Task: estimate the ML-r2SCAN meta-GGA result for YTh7Sn8Ir16 [I41/a].
Answer: plasma frequency 2.12 eV